crystal & space group & method & result \\
\hline
CaYAu2 & Amm2 & ML-DFT-r2SCAN & dielectric loss factor ε″ at 633 nm wavelength 8.9 \\
TaVP & P-62m & ML-DFT-r2SCAN & C$_{abs}$/V of a small sphere in water (400–700 nm) 10.5 μm²/μm³ \\